However they are worded, all statements below give machine-learned estimates of the named method's results, not calculations or measurements. Some random noise has been added.

System: chromium at an interstitial site neighboring nitrogen-site hydrogen (Cr_i–H_N) in GaN (gallium(III) nitride); functional: ML-HSE; E_bind (neutral pair from neutral constituents, energy cost of separating the pair): 3.27 eV.
Result for the chromium(110)/TiSi-terminated pentatitanium trisilicide (10-11) stack with Mn at a dose of 1.2e15 cm^-2 between the layers (remark: not checked against measurements), ML-r²SCAN level, relaxed separation work (lower of the values for leaving the impurity on the film or on the substrate): about 4.7 J/m².
Based on ML-r²SCAN, the segregation energy for Zn substituting for Si sitting between the amorphous Al2Ti2O7 film and the silicon(001) surface (remark: an idealized interface; a learned potential made the glass) is estimated at 0.0 eV.
ML-HSE binding energy (positive if they attract) (between neutral defects) for Cr on Be's site next to interstitial Zr in wurtzite BeO (P63mc): 2.2 eV.
Within the ML-r²SCAN approximation, the interface segregation energy (lowest-energy interface site minus semiconductor bulk site) for a single N atom replacing Si at the interface of Si3Ge(001) with an overlayer of amorphous scandium oxide (remark: an idealized interface; a learned potential made the glass) takes the value -2.1 eV.
ML-HSE predicts the overall cluster binding energy (all species neutral, positive when more stable than the fully separated parts) for a single Te3SiV defect in diamond-cubic Ge to be about 6.91 eV.
In this work, the binding energy Eb (neutral pair from neutral constituents, > 0 is attractive) for a pair made of Ru incorporated on the Y sublattice and the Nb interstitial in cubic Y₂O₃ (Ia-3) at the ML-HSE level is about 4.2 eV.
